Learned estimates of DFT results for materials that may not exist

Compound; Space group; System; Method; Remark; Result
tetragonal AgPtSr2; P4/mmm; -; ML-r2SCAN meta-GGA; -; plasma frequency 4.86 eV
MnIr (110) (P4/mmm)/Ag2BaSnS4 (010) (I222) stack; -; -; ML-r²SCAN+rVV10 with HSE06 band edges; this method failed a lab check; φ_Bn 1.13 eV
orthorhombic BiRbS2; Pnma; -; ML-r²SCAN and r²SCAN+rVV10; -; clamped-ion dielectric permittivity ε(∞) 6.02
(11-1)-oriented monoclinic Ta3N surface; C2/m; -; ML-RPBE; -; RPBE-calculated nitrogen adsorption energy ΔE_N* -2.56 eV
tetragonal RuGeO4; I41md; Ge and Ru on each other's sites, charge: 0; ML-r2SCAN meta-GGA; -; formation energy of a close antisite pair 0.00 eV
(10-11)-oriented trigonal Hf2MnBa3O9 surface; P-3m1; from the bulk band edges; ML-r²SCAN+U; -; IP 5.09 eV
trigonal AuGa3In14Ca; P-3m1; -; ML-r2SCAN meta-GGA; -; plasma frequency 5.89 eV
In3Mg2Co; Pmmm; -; ML-r2SCAN meta-GGA; -; estimated band gap 0.00 eV